ML-DFT (PBEsol) predicts that the (10-1) surface of NaCaO2 (C2/m) has a surface formation energy of 0.48 J/m².